largely disordered Ir3La in contact with HfO2 by ML-DFT (r2SCAN) (remark: a learned potential made the glass; this method failed a lab check) -> EWF 4.0 eV
MnSi in contact with Al2O3 by ML-DFT (r2SCAN) (remark: a learned potential made the glass; this method failed a lab check) -> EWF 4.3 eV
largely disordered Re3Ca on amorphous SiO2 by ML-DFT (r2SCAN) (remark: a learned potential made the glass; this method failed a lab check) -> EWF 3.2 eV
crystalline HfTaN2 in contact with HfO2, interfacial oxygen 2 nm⁻² by ML-DFT (r2SCAN) (remark: a learned potential made the glass; this method failed a lab check) -> EWF 4.5 eV
NiTl in contact with HfSiO4 by ML-DFT (r2SCAN) (remark: a learned potential made the glass; this method failed a lab check) -> EWF 4.1 eV
crystalline Hf3TaN4 in contact with Al2O3 by ML-DFT (r2SCAN) (remark: a learned potential made the glass; this method failed a lab check) -> EWF 4.9 eV
MnTi in contact with HfO2 by ML-DFT (r2SCAN) (remark: a learned potential made the glass; this method failed a lab check) -> EWF 3.6 eV
CrOs in contact with Al2O3 by ML-DFT (r2SCAN) (remark: a learned potential made the glass; this method failed a lab check) -> EWF 4.3 eV
AuBe in contact with HfSiO4, interfacial oxygen 4.5 nm⁻² by ML-DFT (r2SCAN) (remark: a learned potential made the glass; this method failed a lab check) -> EWF 4.6 eV
largely disordered IrHf on amorphous Al2O3 with 4.5 O/nm² between them by ML-DFT (r2SCAN) (remark: a learned potential made the glass; this method failed a lab check) -> EWF 4.0 eV
MgSi in contact with ZrO2, interfacial oxygen 2 nm⁻² by ML-DFT (r2SCAN) (remark: a learned potential made the glass; this method failed a lab check) -> EWF 3.6 eV
Mo3Al on amorphous HfO2 by ML-DFT (r2SCAN) (remark: a learned potential made the glass; this method failed a lab check) -> EWF 3.8 eV